Estimates, from a fitted model

Each compound, then its ML-estimated static permittivity
BaSm3Co3GeO12 18
AlBeHSiS5 (P21/c) 7.0
GaTlO2 20
H6O12Sc2Si3 6.8
GdCd2Ge3AsO12 10
YbSO4F 9
Bi4BrI3Te4 (P4/nmm) 34
Ba2TbCe0.0072NbMo0.0108O6.04 41
ErH5C4SeN2O7 6.4
SrSn(GeO3)3 (P-6c2) 8
Ba1.92Nd0.032MgDy0.008Bi0.04Ge2O7 9
LuIn2ClO4 12
Gd2PtCdS6 17
Sr3Ta3BO12 (R-3m) 29
BeGdSiS4(SH) 11
TmTaO4 17